Approximate values from a learned model for known or invented materials:

Q: What does ML-r²SCAN give for hafnium monosilicide on InGaAs2(001)?
A: The interface energy is 0.75 J/m².